Approximate values from a learned model:

[ML-r2SCANh] Mg16Ti15O46(CO2) (P-1): E_f = -3.13 eV atom⁻¹